Estimates for ideal, clean interfaces

We ran estimated r2SCAN+rVV10 on P42/mnm IrO2(100) on P63mc BeO(11-20) (remark: this method failed a lab check: work of separation) and found that its work of separation is 0.38 J/m².

When a Fe (110)/ferroelectric orthorhombic HfO2 (110) junction is calculated with estimated r2SCAN+rVV10 (remark: this method failed a lab check: work of separation), the work of separation is 2.03 J/m².